Estimates, from a fitted model

Here, Sn₀.₀₉₄₁Si₀.₀₀₁₉Ge₀.₈₈₂In₀.₀₂₂ has an ML-estimated direct band-gap energy of 0.87 eV. Here, Na₂ScIrO₆ has an ML-estimated band gap of 0.87 eV. Here, Fe₀.₂₉Ge₀.₇₁O has an ML-estimated bulk modulus B of 67 GPa. Here, Pm3̄m Fe₁.₆₁Rh₀.₃₉ has an ML-estimated linear coefficient of thermal expansion of 11.6 ppm/K. Here, LiSc₀.₉₈Er₀.₀₂F₄ has an ML-estimated thermal conductivity of 5.0 W m⁻¹ K⁻¹. Here, ZrTl₂Cl₆ has an ML-estimated formation enthalpy per atom of -1.75 eV/atom. Here, K₂CuP has an ML-estimated thermal conductivity of 2.49 W m⁻¹ K⁻¹. Here, BaTiSe₀.₀₆S₂.₉₄ has an ML-estimated thermal conductivity of 0.392 W m⁻¹ K⁻¹. Here, Cs₃YbSe₃O₁₂ (R3c) has an ML-estimated highest phonon frequency of 960 cm⁻¹. Here, Al₀.₈Co₆.₃₂W₀.₈₃₆Mo₀.₀₄₄ has an ML-estimated Young modulus of 269 GPa. Here, Na₂CuI₄ (P4/mmm) has an ML-estimated highest phonon frequency of 190 cm⁻¹. Here, BaTaS2N has an ML-estimated dielectric constant of 140. Here, ZnCu2Sn0.67Ge0.33Se4 (I-4) has an ML-estimated band gap of 0.76 eV. Here, Sr0.06Ba0.94Zn2P2 (P-3m1) has an ML-estimated band gap of 0.76 eV. Here, Si₀.₈Se₀.₂O₂ has an ML-estimated atomic volume Ω of 12.87 Å³. Here, Na₂ZrTeO₆ has an ML-estimated thermal conductivity of 3.48 W m⁻¹ K⁻¹.